Provenance: each value below was estimated by a machine-learned model emulating the named method, and none was calculated or measured. Some random noise has been added.

When substitutional Sb on the Si site placed at the Ga-on-Si(110) interface (remark: an idealized interface) is treated with surrogate r2SCAN, the bulk-to-interface transfer energy (dopant energy at the best interface site minus that in the semiconductor) is -1.1 eV.
For a single Na interstitial at the interface of amorphous HfSiO4 on Si(001) (remark: an idealized interface; a learned potential made the glass), the surrogate r2SCAN segregation energy (dopant energy at the best interface site minus that inside the semiconductor) is -3.2 eV.
If surrogate HSE06 is used for Cl substituting for O with an extra W atom between lattice sites as its nearest neighbour in CeO2 (remark: all defects neutral), the resulting pairwise binding energy is 0.14 eV.
When the Al/SiGe(001) heterointerface hosting an interstitial Cr atom (remark: an idealized interface) is treated with surrogate r2SCAN, the segregation energy per dopant atom is -2.46 eV.
With surrogate r2SCAN, the dopant segregation energy (positive if the dopant prefers the semiconductor interior to every interface site) for a single B interstitial at the interface that Ge(001) forms with Yb3Si5 (AlB2 type with ordered vacancies) (remark: an idealized interface) is -1.4 eV.
Estimated binding energy for the Au interstitial immediately neighbouring Bi occupying one C site in 4H-SiC (remark: all defects neutral) (surrogate HSE06): 2.09 eV.
The surrogate HSE06 value of the interstitial-to-cluster binding energy for the complex formed when one Ta atom in an interstitial position joins a single Sb4V defect in Ge (Fd-3m) (remark: all defects neutral) is 1.72 eV.
This section concerns ZnSe (F-43m) containing the Sr-on-Zn substitution and Co at an interstitial site as nearest neighbours, whose neutral complex binding energy in surrogate HSE06 is about 0.7 eV.
Evaluating the relaxed adhesion energy (work per area to split the interface, minimized over which surface keeps the impurity) for Os(0001)/fluorite-type PbF2(110) with a sheet density of 5.1e14 Cl atoms per cm² between film and substrate (remark: this method failed a lab check: a work of adhesion's change between two substrates) with surrogate r2SCAN+rVV10 gives 0.41 J/m².
For SiGe with substitutional Ta on the Si site sitting right next to one B atom in an interstitial position, the binding energy (energy released when two neutral defects form a neutral pair) at the surrogate HSE06 level of theory is about 1.9 eV.
